ML estimates (not simulated directly):

* CaPtP2 (P2/m), (10-1) surface: ML-DFT-r2SCAN surface energy σ 0.76 J/m2
* Cu2SbRuO8 (R3m), neutral O-site vacancy, O-rich: ML-DFT-r2SCAN formation enthalpy 0.72 eV